Machine-learning estimates for real and hypothetical materials.

With ML-r2SCAN meta-GGA, we obtain for a neutral O vacancy in NaCuHgHfO4 (space group P2/c) (O-rich) a formation enthalpy of 3.4 eV.

Calculations on the point defect V$_{Pd}^{0}$ in ScMgPd$_2$ (space group P4/mmm) (Pd-rich limit) with ML-r2SCAN meta-GGA yield a formation enthalpy of 1.8 eV.